K2PtTeO6 [P-31c] was studied in ML-hybrid DFT (HSE06), where its estimated band gap including spin-orbit coupling equals 4.01 eV. Within ML-DFT (r2SCAN), La3Ga2Ge7 [Cmmm, orthorhombic] is found to have a solar absorptivity of the opaque material of 34.7 %. Within ML-DFT (r2SCAN), LiCaCrHg8As16 [P3, trigonal] is found to have a volume of 25.1 Å3/atom. Sn3Te [Pmm2, orthorhombic] was studied in ML-r2SCAN+rVV10, where its electrical resistivity times electron mean free path (ρ·λ) for transport along the best axis equals 11.6 ×10⁻¹⁶ Ω m².